According to ML-r²SCAN, AlMn3Ti3Si2 [P-62m, no. 189] has a unscreened plasma energy of free electrons of 2.33 eV.
According to ML-r²SCAN, SnMoRu2 [Fm-3m, no. 225] has a unscreened plasma energy of free electrons of 2.94 eV.
At the ML-r²SCAN level, Co3Rh2Ba [P6/mmm, no. 191] shows a unscreened plasma energy of free electrons of 3.69 eV.
According to ML-r²SCAN, Ga3Sr3Si2 [Cmcm, no. 63] has a unscreened plasma energy of free electrons of 2.61 eV.
According to ML-r²SCAN, Sn4Cu3PtBa2 [P-4m2, no. 115] has a unscreened plasma energy of free electrons of 4.71 eV.
According to ML-r²SCAN, AlTi4C2Sb [P-6m2, no. 187] has a unscreened plasma energy of free electrons of 4.02 eV.
According to ML-r²SCAN, Al5ZnSc6 [Cmmm, no. 65] has a unscreened plasma energy of free electrons of 3.38 eV.
According to ML-r²SCAN, Au3Al4MgY2 [Pbam, no. 55] has a unscreened plasma energy of free electrons of 4.35 eV.
According to ML-r²SCAN, Ta3Zn7Ge4 [C2/m] has a unscreened plasma energy of free electrons of 3.30 eV.
According to ML-r²SCAN, ZnAg2Mn [Fm-3m, no. 225] has a unscreened plasma energy of free electrons of 7.58 eV.
According to ML-r²SCAN, Si2SnIr3Au3 [P4/mmm, no. 123] has a unscreened plasma energy of free electrons of 4.81 eV.
At the ML-r²SCAN level, Ga5ZnSc6 [Cmmm, no. 65] shows a unscreened plasma energy of free electrons of 3.30 eV.
According to ML-r2SCAN+rVV10, In2SiBi3 [P2_1/m, no. 11] has a unscreened plasma energy of free electrons of 4.82 eV.
According to ML-r²SCAN, LiMn2InPt4C2 [P4/mmm] has a unscreened plasma energy of free electrons of 3.24 eV.
According to ML-r²SCAN, PtNi5ZnAl5Zr12 [P4/mmm, no. 123] has a unscreened plasma energy of free electrons of 2.12 eV.
According to ML-r²SCAN, Pr3NiPt2 [P-3m1] has a unscreened plasma energy of free electrons of 5.02 eV.